Values estimated by a neural network for possibly hypothetical materials (not first-principles results).

Task: estimate the ML-r2SCAN+rVV10 with HSE06 band edges result for Pnma SrZrO3(010) on R-3m B(10-11).
Answer: valence offset (film less substrate) -3.59 eV

Task: estimate the ML-r2SCAN+rVV10 with HSE06 band edges result for tetragonal lead tetrafluoride (001) grown on trirutile magnesium bismuthate (110), lattice match 2.
Answer: valence offset (film less substrate) -1.75 eV